Rough figures, taken from calculations and perturbed at random

{"compound": "HfO2", "space_group": "Pca21", "system": "N on O's site next to Ta on Hf's site", "method": "approximate HSE06", "remark": "some electrons of N_O–Ta_Hf(-5) may be the host's own; N_O–Ta_Hf(-5) may not be converged; some electrons of N_O–Ta_Hf(-6) may be the host's own; N_O–Ta_Hf(-6) may not be converged", "(6-/5-) defect level above the top of the valence band [eV]": 6.13}